Approximate values from a learned model for materials that may not exist (not calculations)

We ran ML-r2SCAN+rVV10 on Rb5AtCl4 [R-3m] and found that its predicted E_g is 3.14 eV. We ran ML-r2SCAN+rVV10 on C13H14BrNO2Se2 [P-1] and found that its predicted E_g is 2.24 eV. We ran ML-r²SCAN on ScPd2SiC [P1] and found that its predicted E_g is 0.00 eV. We ran ML-r2SCAN+rVV10 on KTlSI2Cl2 [P21/c] and found that its predicted E_g is 1.87 eV.